Surrogate-model predictions for known or invented materials (not simulated directly).

formula	space group	case	method	remark	result
AgGaS2	I-42d	S on Ga's site	ML-r²SCAN+rVV10 with HSE06 band edges	further charges may be stable	transition level above valence band (+1/0) 0.51 eV
Sc6CO3N2	C2/m	-	ML-HSE06 hybrid DFT	-	predicted band gap 0.00 eV
Ru3WTb2 (0001) surface	R-3m	-	ML-r2SCAN meta-GGA	-	adsorption energy of S by r2SCAN -3.21 eV
amorphous Co84B9W4Y3	-	-	ML-r2SCAN meta-GGA	a learned potential made the glass	density 9.04 g/cm³
In8Li3 (10-1) surface	P-1	-	ML-r2SCAN meta-GGA	-	surface energy 0.44 J/m2
Zr2GeH (101) surface	I4/mcm	-	ML-r2SCAN meta-GGA	-	work function 3.66 eV
β-Al0.5In0.25Ga1.25O3/β-(AlxIn1−x)2O3 (x = 0.75) (substrate: β-Al0.75Ga1.25O3(001))	-	-	an ML model of a dielectric-dependent hybrid + SOC	this method failed a lab check	electron barrier from the first layer into the second 0.59 eV
GaCd2AgSe4	I-42m	substitutional I impurity at the Se site (I_{Se})	ML-HSE06 hybrid DFT	further charges may be stable	transition level above valence band (+1/0) 1.45 eV
SrLa2Si6ON10	P4bm	-	ML-r2SCAN meta-GGA	-	bulk modulus 157 GPa
In0.5Al0.25Ga0.25As/AlAs1−xSbx (x = 0.0625) (substrate: InAs(001))	-	-	ML-HSE06 + SOC	this method failed a lab check	hole barrier from the first layer into the second 0.13 eV
Zn2Ir4TiSi	P4/mmm	-	ML-r2SCAN meta-GGA	-	bulk modulus 259 GPa
In0.4375Ga0.5625As/Hg0.5625Zn0.4375S0.1875Se0.625Te0.1875 on InP(001)	-	-	ML-HSE06 + SOC	this method failed a lab check	electron barrier from the first layer into the second -0.30 eV
CuSe2–c-BN (001) interface	-	-	ML-r²SCAN with HSE06 band edges	this method failed a lab check	electron barrier 3.57 eV
W (110) in contact with Sr-terminated SrHfO3 (010)	-	-	ML-r²SCAN+rVV10	this method failed a lab check	work of separation 1.18 J/m²
AlMn2Ca2	Immm	-	ML-r2SCAN meta-GGA	-	predicted band gap 0.00 eV
Sc5AgTe8	F-43m	-	ML-r²SCAN+rVV10	-	shear modulus 12.6 GPa